Estimates for ideal, clean interfaces

hexagonal NbSi2(0001) grown on hexagonal LaZn5(10-10) was studied in ML-estimated r2SCAN+rVV10, where its work of separation equals 2.93 J/m². Within ML-estimated r2SCAN+rVV10, tetragonal CoSn2(101) grown on Heusler Co2FeGa(100) is found to have a work of separation of 2.68 J/m². Pnma Ru2Si(010) on Pnma TiSi(110) was studied in ML-estimated r2SCAN+rVV10, where its work of separation equals 3.69 J/m². Within ML-estimated r2SCAN+rVV10, cubic LaH2(111) grown on tetragonal MoO2(001) is found to have a work of separation of 2.3 J/m². Within ML-estimated r2SCAN+rVV10, hexagonal K3Bi(0001) grown on trigonal SnS2(0001) is found to have a work of separation of 0.58 J/m². Within ML-estimated r2SCAN+rVV10, monoclinic TiO(201) grown on cubic Fe(110) is found to have a work of separation of 3.45 J/m². monoclinic PaOBr3(10-1) grown on trigonal MgI2(01-11) was studied in ML-estimated r2SCAN+rVV10, where its work of separation equals 0.23 J/m². cubic LiBr(100) grown on orthorhombic BaNb2O6(021) was studied in ML-estimated r2SCAN+rVV10, where its work of separation equals 0.48 J/m². Within ML-estimated r2SCAN+rVV10, cubic Fe3O4(100) grown on cubic YPd3(100) is found to have a work of separation of 2.33 J/m². cubic Ti2C(110) grown on hcp Tl(10-11) was studied in ML-estimated r2SCAN+rVV10, where its work of separation equals 2.59 J/m². tetragonal CuAl2(101) grown on orthorhombic Ag3Sn(100) was studied in ML-estimated r2SCAN+rVV10, where its work of separation equals 1.87 J/m². Within ML-estimated r2SCAN+rVV10, L12 HfIr3(110) grown on fcc Rh(100) is found to have a work of separation of 5.68 J/m². Ni(111) on CaMoO4(001) (scheelite structure) was studied in ML-estimated r2SCAN+rVV10 (remark: this method failed a lab check: a work of adhesion's change between two substrates), where its work of separation equals 1.02 J/m². hexagonal Ru(0001) grown on orthorhombic BaCu2Se2(001) was studied in ML-estimated r2SCAN+rVV10 (remark: this method failed a lab check: work of separation), where its work of separation equals 2.73 J/m². tetragonal Hf5Te4(100) grown on cubic InP(110) was studied in ML-estimated r2SCAN+rVV10 (remark: this method failed a lab check: work of separation), where its work of separation equals 0.53 J/m². Within ML-estimated r2SCAN+rVV10, cubic VN(100) grown on B2 ErMg(100) is found to have a work of separation of 2.65 J/m². oP10-CrB4(101) grown on orthorhombic SiS2(010) was studied in ML-estimated r2SCAN+rVV10 (remark: this method failed a lab check: work of separation), where its work of separation equals 0.66 J/m². orthorhombic LaFeO3(100) grown on cubic MgSe(100) was studied in ML-estimated r2SCAN+rVV10, where its work of separation equals 1.06 J/m². Within ML-estimated r2SCAN+rVV10, fcc Ag(100) grown on hexagonal SrCuAs(10-10) (remark: this method failed a lab check: work of separation) is found to have a work of separation of 1.2 J/m². orthorhombic Sr2Si(100) grown on tetragonal SrO2(001) was studied in ML-estimated r2SCAN+rVV10, where its work of separation equals 0.81 J/m². Within ML-estimated r2SCAN+rVV10, tetragonal TiAl(101) grown on hexagonal Co(10-10) is found to have a work of separation of 4.58 J/m². fcc Au(110) grown on cubic LaRh2(110) was studied in ML-estimated r2SCAN+rVV10, where its work of separation equals 3.11 J/m². P21/m Ta2Se3(10-1) on P-3m1 TiTe2(0001) was studied in ML-estimated r2SCAN+rVV10, where its work of separation equals 0.32 J/m². Within ML-estimated r2SCAN+rVV10, cubic LuRh2(110) grown on fcc Rh(100) is found to have a work of separation of 4.18 J/m². SiO2(001) (P4_32_12) grown on cubic Cs2TeBr6(100) was studied in ML-estimated r2SCAN+rVV10, where its work of separation equals 0.89 J/m². orthorhombic Mo2C(010) grown on hexagonal WB2(0001) was studied in ML-estimated r2SCAN+rVV10, where its work of separation equals 5.59 J/m². Within ML-estimated r2SCAN+rVV10, P63/mmc Nb2AlC(0001) on P63/mcm Zr5Ge3(0001) is found to have a work of separation of 4.19 J/m². Within ML-estimated r2SCAN+rVV10, P63/mmc BaAgSb(10-10) on Fm-3m Rb2PbCl6(110) is found to have a work of separation of 1.61 J/m². Within ML-estimated r2SCAN+rVV10, Al3Sc(111) on PtSi(011) (MnP structure) (remark: this method has passed no lab check, and failed one on pairs that react) is found to have a work of separation of 2.53 J/m². Within ML-estimated r2SCAN+rVV10, tetragonal AlInAs2(001) [zincblende (100)] grown on tetragonal Cu2CdSiTe4(001) is found to have a work of separation of 0.74 J/m². antiperovskite Ti3InN(111) grown on hexagonal MoTe2(0001) was studied in ML-estimated r2SCAN+rVV10 (remark: this method failed a lab check: work of separation), where its work of separation equals 1.24 J/m². Cmce Ga(100) on P4/mmm TiAl(001) was studied in ML-estimated r2SCAN+rVV10, where its work of separation equals 4.14 J/m².